Estimates, from a fitted model

ML-estimated highest phonon frequency [meV]
GdGeOs: 30.3
Ba2CuO6Os: 86.5
K2NaIn0.96Ce0.04F6: 65.3
B4TiY: 102
VSe1.72Te0.28: 39.0
Ni0.95Co0.05H2O2: 428
BaTm3GaGeH10: 174
C2FeRb: 197
Ge2SmZn: 27.9
C6O6SW2: 250
C2Re: 107
As2Eu2Se5: 29.0
CaF6Zn2: 61.9
BiPtTe: 18.9
C9S22V3: 176
Br8Cs7I3Zn2: 22.5
HfSeO: 67.5
EuSc2Te4: 27.9
Au2Ta3: 23.0
tetragonal F3RbTl (space group I4/mcm, no. 140): 54.5
Sr2Fe0.97V0.0089Te0.8811O6: 94.8
BiCl6Rb3: 30.9
Cu7LaO12: 76.5
Ge2Ir2W: 36.1
Mg0.9Zn0.1Se: 36.3
Br6Cs2In2: 23.7
GaGeHNi: 115
Cd3BN3: 200
Cl10Mn2Pt3: 42.8
Sb3Si4: 52.6
La3S(IO2)3 (space group P63/m): 128
CuITe: 23.5